Estimates for ideal, clean interfaces

Calculations on Pm-3m VTc(100) on Fd-3m PrPt2(111) with surrogate r2SCAN+rVV10 yield a work of separation of 3.78 J/m².
Calculations on Cmcm TlI(010) on P63/mmc Na3As(10-10) with surrogate r2SCAN+rVV10 yield a work of separation of 0.37 J/m².
With surrogate r2SCAN+rVV10, we obtain for Fm-3m Pb(100) on Fm-3m HfN(100) a work of separation of 1.3 J/m².
Calculations on P63/mcm Hf5Si3(0001) on P63/mmc Cr2AlC(0001) with surrogate r2SCAN+rVV10 yield a work of separation of 4.92 J/m².
Calculations on the ThTe (110)/CuGaSe$_2$ (110) interface with surrogate r2SCAN+rVV10 (remark: this method failed a lab check: work of separation) yield a work of separation of 1.55 J/m².
Calculations on the Hf (10$\bar{1}$1)/SrAg$_5$ (0001) interface with surrogate r2SCAN+rVV10 yield a work of separation of 2.73 J/m².
With surrogate r2SCAN+rVV10, we obtain for F-43m GaSb(111)B on P-3m1 Ag2BaS2(0001) a work of separation of 0.96 J/m².
With surrogate r2SCAN+rVV10, we obtain for the V$_2$AlC (0001)/TmIn$_3$ (111) interface a work of separation of 3.3 J/m².
With surrogate r2SCAN+rVV10, we obtain for the Ca$_3$SiO (110)/YOF (01$\bar{1}$2) interface a work of separation of 0.79 J/m².
With surrogate r2SCAN+rVV10, we obtain for R-3m KTbS2(10-14) on Pbcn CaB2O4(001) a work of separation of 0.46 J/m².
Calculations on the V$_2$AlC (0001)/cubic SrZrO$_3$ (100) interface with surrogate r2SCAN+rVV10 (remark: this method failed a lab check: work of separation) yield a work of separation of 2 J/m².
Calculations on the YPt$_2$ (110)/CoSb$_3$ (110) interface with surrogate r2SCAN+rVV10 (remark: this method failed a lab check: work of separation) yield a work of separation of 2.53 J/m².
Calculations on the TiAl$_3$ (101)/TaN (10$\bar{1}$0) (P$\bar{6}$m2) interface with surrogate r2SCAN+rVV10 yield a work of separation of 2.72 J/m².
With surrogate r2SCAN+rVV10, we obtain for I4/mmm Pt2Si(101) on Pm-3n Mo3Si(100) a work of separation of 3.82 J/m².
With surrogate r2SCAN+rVV10, we obtain for the Mo$_5$Si$_3$ (101)/HoMg (110) interface a work of separation of 3.03 J/m².
With surrogate r2SCAN+rVV10, we obtain for the VN (100)/RhTe (10$\bar{1}$0) interface a work of separation of 0.77 J/m².